Estimated by a model fitted to DFT

According to ML-estimated r2SCAN, interstitial Fe in charge state +3 in AlN (wurtzite) has a kinetic barrier to long-range diffusion of 2.07 eV.

At the ML-estimated r2SCAN level, vacancy-mediated fluorine diffusion in TiO2 (I41/amd) (anatase, on O's site, paired with a vacancy of O, charge +1) shows a diffusion barrier of 2.31 eV.

According to estimated r2SCAN, the +3 state of the interstitial N atom in BAs (F-43m) (zinc-blende) has a migration barrier of 1.61 eV.

At the surrogate r2SCAN level, mobile interstitial Sb in the +3 charge state in MoS2 (P63/mmc) (bulk 2H) shows a migration enthalpy of 1.48 eV.

According to ML-estimated HSE06, F_Te with a neighbouring V_Te, q = +1 in ZnTe (F-43m) (zinc-blende) has a migration energy of 1.98 eV.

At the ML-predicted HSE06 level, Se(i) carrying total charge 0 in GeO2 (P3121) (α-quartz) shows a hopping barrier for long-range diffusion of 1 eV.

According to ML-predicted r2SCAN, Zr migration by the interstitial mechanism in SiO2 (P3221) (α-quartz, charge +4) has a rate-limiting migration barrier of 1.01 eV.

According to ML-HSE06, C_i, q = -2 in Cu2O (Pn-3m) (cuprite) has a long-range migration barrier of 1.39 eV.